Surrogate-model predictions

* Tc(0001) deposited on β-MoTe2(001): ML-estimated r2SCAN+rVV10 interfacial work of separation 1.72 J/m²
* ZrRu(111) deposited on ZrNi3(0001): ML-estimated r2SCAN+rVV10 interfacial work of separation 4.07 J/m²
* Cmcm Gd3NbO7(100) on Fm-3m Cs2PbCl6(110): ML-estimated r2SCAN+rVV10 interfacial work of separation 1.56 J/m²
* P21/m ZrTe3(001) on Pm-3m BaZrO3(100): ML-estimated r2SCAN+rVV10 (remark: this method failed a lab check: work of separation) interfacial work of separation 0.46 J/m²
* IrO2(100) deposited on TmIn3(100): ML-estimated r2SCAN+rVV10 interfacial work of separation 3.87 J/m²
* Gd2BiO2(103) deposited on α-W(110): ML-estimated r2SCAN+rVV10 interfacial work of separation 2.53 J/m²
* Pm-3m CuAu3(100) on I-4 Ni3P(110): ML-estimated r2SCAN+rVV10 interfacial work of separation 2.61 J/m²
* YSi(010) deposited on V3B4(001): ML-estimated r2SCAN+rVV10 interfacial work of separation 2.54 J/m²